Estimated by a model fitted to DFT

At the surrogate r²SCAN+rVV10 level, I4/mmm Mn3Ga(001) on Fd-3m La2Sn2O7(100) (remark: this method failed a lab check: work of separation) shows a work of separation of 2.07 J m-2.